Estimated by a model fitted to DFT

α-Al₂O₃, substitutional S on the O site paired with substitutional Be on the Al site by surrogate HSE06 → binding energy ((Be_Al-S_O) (q = 0) formed from Be_Al (q = -1) + S_O (q = +1), positive = bound) 1.44 eV
monoclinic HfO2 (P21/c), Se on O's site next to Sr on Hf's site by surrogate HSE06 → binding energy (neutral pair from neutral constituents, positive = bound) 2.97 eV
4H-SiC (P63mc), Re on Si's site next to Si on C's site by estimated HSE06 → binding energy (n-type limit, E_F = E_c, positive = bound) 0.65 eV